Estimated by a model fitted to DFT

formula  functional  remark  work of separation [J/m²]
Ru4Si3(001) on Bi(01-12)  surrogate r2SCAN+rVV10  -  2
YB2(11-20) on NbAs(103)  surrogate r2SCAN+rVV10  -  2.1
cubic SrZrO3(100) on YSF(10-10)  surrogate r2SCAN+rVV10  -  0.7
KMgF3(100) on Sb2S3(101)  surrogate r2SCAN+rVV10  -  0.3
ThGe(100) on LaMg2(100)  surrogate r2SCAN+rVV10  -  1.7
Nb2B3(010) on TaRu(111)  surrogate r2SCAN+rVV10  -  4.4
Fd-3m LaRu2(110) on Pnma LaGaO3(001)  surrogate r2SCAN+rVV10  this method failed a lab check: work of separation  2.2
hexagonal NbN(10-11) on Nb2C(201)  surrogate r2SCAN+rVV10  -  4.8